| Compound | Space group | System | Functional | Remark | Result |
|---|---|---|---|---|---|
| I4/mmm Na2HgO2(001) on P4/mmm CuAu(110) | - | - | ML-r2SCAN+rVV10 | this method failed a lab check | work of separation 0.86 J/m² |
| a-B0.6Nb0.4O1.9/GaSb stack | - | - | ML-r2SCAN with hybrid band edges | a learned potential made the glass; this method failed a lab check | electron barrier 1.16 eV |
| ZnMn2O4 | I41/amd | - | ML-r2SCAN | - | static permittivity 11.9 |
| SmZn4Re4Pt20Rh2 | #139 | - | ML-r2SCAN | - | energy of formation -0.37 eV per atom |
| Pm-3m BaMoO3(111) on Fd-3m ZnGa2O4(110) | - | - | ML-r2SCAN+rVV10 with HSE06 band edges | this method failed a lab check | electron barrier 0.55 eV |
| Pd2SnS3 | #164 | (01-13) slab | ML-PBEsol | - | work function 5.06 eV |
| HfMo2O8 | #111 | (0 0 1) slab | ML-r2SCAN | - | surface energy 0.38 J/m² |
| Ho/Ga2AsSb(001) stack | - | - | ML-r2SCAN | - | interface energy -3.36 J/m² |
| C2/m CuAl(11-2) on top of I-42d AgInSe2(103) | - | - | ML-r2SCAN+rVV10 with HSE06 band edges | this method failed a lab check | electron barrier -0.11 eV |
| PtCo2B2 | I4/mmm | (112) surface | ML-r2SCAN | - | surface energy 1.94 J/m² |
| ZrNBr | P4/nmm | - | ML-r2SCAN and r2SCAN+rVV10 | - | static permittivity 15.8 |
| ZnNiP2S6 | #10 | - | ML-r2SCAN+rVV10 | - | estimated band gap 1.50 eV |
| Li4NbN3 | #73 | at 300 K | ML-r2SCAN | - | isotopically pure lattice thermal conductivity 6.9 W/(m K) |
| Ba3CdRhO6 | #167 | - | ML-PBEsol+U | - | electronic permittivity 6.49 |
| Y3Ag on amorphous HfO2 | - | - | ML-r2SCAN | a learned potential made the glass; this method failed a lab check | effective work function 3.30 eV |
| Zn0.6875Hg0.3125S/Si heterostructure on GaAs(001) | - | - | ML-HSE06 + SOC | this method failed a lab check | electron barrier from the first layer into the second -0.10 eV |